Machine-learning estimates for materials that may not exist (not calculations)

Ce₂Rh₂Ga [P-1, No. 2] | ML-r²SCAN | resistivity times mean free path along worst axis 39.4 ×10⁻¹⁶ Ω m²
YInGa₁₀ [Pmmm, No. 47] | ML-r²SCAN | resistivity times mean free path along worst axis 16.0 ×10⁻¹⁶ Ω m²
Y₂Ir₂Mg [Immm, No. 71] | ML-r²SCAN | resistivity times mean free path along worst axis 22.6 ×10⁻¹⁶ Ω m²
Ba₄Cu₂₄Si₇Pt [P2, No. 3] | ML-r²SCAN | resistivity times mean free path along worst axis 45.4 ×10⁻¹⁶ Ω m²
Ta₆O₁₃ [C2/m, No. 12] | ML-r²SCAN | resistivity times mean free path along worst axis 193 ×10⁻¹⁶ Ω m²
SrZr₃Zn [P2₁/m, No. 11] | ML-r²SCAN | resistivity times mean free path along worst axis 55 ×10⁻¹⁶ Ω m²
Hf₃Rh₄Si₄ [Immm, No. 71] | ML-r²SCAN | resistivity times mean free path along worst axis 28.1 ×10⁻¹⁶ Ω m²
Sr₁₅Co [P-6m2, No. 187] | ML-r²SCAN | resistivity times mean free path along worst axis 71 ×10⁻¹⁶ Ω m²
BaNiAl [P2₁/m, No. 11] | ML-r²SCAN+rVV10 | resistivity times mean free path along worst axis 49.4 ×10⁻¹⁶ Ω m²
WZn₂Ni [P4/mmm, No. 123] | ML-r²SCAN | resistivity times mean free path along worst axis 16.2 ×10⁻¹⁶ Ω m²
ScHfGeIn [P4mm] | ML-r²SCAN | resistivity times mean free path along worst axis 24.7 ×10⁻¹⁶ Ω m²
Y₄Mg₃Ir [P4/mmm, No. 123] | ML-r²SCAN | resistivity times mean free path along worst axis 22.0 ×10⁻¹⁶ Ω m²
Er12Ga8Sn3Ge8MoRu4 [C2/c] | ML-r²SCAN | resistivity times mean free path along worst axis 86 ×10⁻¹⁶ Ω m²
RbTi₂Zn₂Si₂Ni₄ [Cmcm, No. 63] | ML-r²SCAN | resistivity times mean free path along worst axis 119 ×10⁻¹⁶ Ω m²
Zr2Ta4MnNbAu5 [P42/mmc] | ML-r²SCAN | resistivity times mean free path along worst axis 36.4 ×10⁻¹⁶ Ω m²
Sr₂Ni₄AuSb₃ [P-4m2, No. 115] | ML-r²SCAN | resistivity times mean free path along worst axis 29.7 ×10⁻¹⁶ Ω m²